# Properties predicted by machine learning for materials that may not exist (not calculations)

Calculations on the interface between CrMn and a-HfO₂ with ML-r2SCAN (remark: a learned potential made the glass) yield a unrelaxed work of separation of 3.04 J/m².

With ML-r2SCAN+rVV10 with HSE06 band edges, we obtain for LuMg(100) deposited on Cu₂CdGeSe₄(103) (remark: this method failed a lab check) an electron barrier of 0.08 eV.

With ML-r2SCAN+rVV10, we obtain for P4/nmm LaOCl(001) on Imm2 SrSi6N8(010) (remark: this method failed a lab check) a work of separation of 0.53 J/m².

Calculations on the K₀.₅Na₀.₅TaO₃/SrZrO₃ heterojunction on a (001) CaHf₀.₇₅Ti₀.₂₅O₃ substrate with an ML model of a dielectric-dependent hybrid + spin-orbit coupling (remark: this method failed a lab check) yield a hole barrier from the first layer into the second of 0.24 eV.

With ML-r2SCAN, we obtain for a neutral Ta monovacancy in orthorhombic TaY (space group #63) (μ_Ta at the Ta-rich limit) a defect formation energy of 2.01 eV.

Calculations on a NiAl(110) contact to ML WSi₂N₄ with ML-r2SCAN+rVV10 with HSE06 band edges (remark: this method failed a lab check) yield an electron barrier of 1.64 eV.

Calculations on the a-Ta₀.₆Zr₀.₄O₂.₃–SiGe interface with ML-r2SCAN with hybrid band edges (remark: a learned potential made the glass; this method failed a lab check) yield an electron barrier of 1.15 eV.

Calculations on rhombohedral SrZnTe₂ (space group #166) with ML-r2SCAN yield an energy of formation of -1.11 eV per atom.